Estimates, from a fitted model

Columns: ML-estimated Debye characteristic temperature [kelvin]; ML-estimated formation enthalpy [eV per atom]
Fe₀.₉₂Ni₀.₀₈Se₀.₉₆₃ = 223 -0.37
SmNi₂PSn = 327 -0.9
LiRe₂ = 316 0.06
Pd13Eu = 256 -0.18
NiS1.87Se0.13 = 410 -0.42
LuMo6Se8 = 250 -0.76
HoAl12Os4 = 411 -0.51
SMn₂As₂ = 289 -0.48
Co₆Al₅ = 580 -0.50
Ca₃Al = 291 -0.20
Ba2Sn2CuP2O2 = 260 -1.4
Gd₄TbOs = 180 -0.21
CaGa₃Cu = 322 -0.40
ErCuSb2 = 210 -0.65
Sr3CaIrO6 [R-3c] = 367 -2.6
CaCu = 238 -0.10
Mn₄Ga₂₁Cu₁₀ = 331 -0.15
HfTiSe = 323 -1.0
Ti₂Cu₂C₃N₅ = 327 -0.32
Fe₀.₉₈Ru₀.₀₂Sb₂ = 344 -0.06
LaAl₆V₂Os₃ = 366 -0.48
BaPt2Ge2 = 206 -0.8
LaPtGa₂ = 253 -0.9
Mo₃Sb = 373 -0.05
BGa₃Pb₂O₈ = 334 -2.0
Cr₃Sn₃Se₁₁ = 206 -0.52
MnAl3Au5 = 197 -0.37
Mg(Al₂Fe)₄ = 538 -0.28
WLa₂ = 154 0.14
KRu2As2 = 226 -0.45
FeIr₂ = 376 -0.07
TeCrSe [P213] = 240 -0.50